Q: What does an ML model of the study of a defect (r2SCAN+rVV10, against HSE06's band edges) give for Te_{Cl} in calcium chloride (space group I4_1/acd) (remark: further charges may be stable)?
A: The defect formation energy E_f (EF at midgap, most favorable chemical potentials) is 1.8 eV.

Q: What does ML-r²SCAN give for MnSi4Os6Pt5 (space group Amm2)?
A: The formation energy per atom is -0.3 eV per atom.

Q: What does ML-r2SCAN+rVV10 give for amorphous H39Si34La27 oxide (remark: a learned potential made the glass)?
A: The mass density (ρ) is 4.1 g/cc.

Q: What does ML-r2SCAN+rVV10 give for LaTh2As3 (103) (space group Immm)?
A: The electron work function is 3.0 eV.

Q: What does ML-r²SCAN give for NaTlZrF6 (space group P-31c)?
A: The average electron effective mass is 1.4 m₀.

Task: estimate the ML-r2SCAN+rVV10 result for a dilute solid solution of lanthanum in antimony (space group R-3m).
Answer: solution energy E_sol (elemental solute reference) -1.3 eV

Task: estimate the ML-r2SCAN with HSE06's shift result for amorphous B54Cr35Y11 oxynitride with 39% N (remark: a learned potential made the glass; this method failed a lab check).
Answer: predicted E_Tauc 3.4 eV

Q: What does ML-r2SCAN+rVV10 with HSE06 band edges give for Cmcm Pd3Te2(110) on P-6m2 InSe(0001) (remark: this method failed a lab check)?
A: The Schottky barrier to the conduction band is 0.0 eV.

Task: estimate the ML-r²SCAN result for Al3Sn (space group Pmmn).
Answer: predicted electronic band gap 0.0 eV

Task: estimate the ML-r2SCAN+rVV10 result for Cs2Ra2SrO4 (space group P4_2/mnm).
Answer: predicted electronic band gap 1.4 eV

Task: estimate the ML-r²SCAN result for LiCaNdZnF8 (space group P3).
Answer: hole effective mass mh* 13 m₀

Task: estimate the ML-r2SCAN+rVV10 with HSE06 band edges result for the graphite/monolayer BiOI contact (remark: this method failed a lab check).
Answer: Schottky barrier to the conduction band -0.1 eV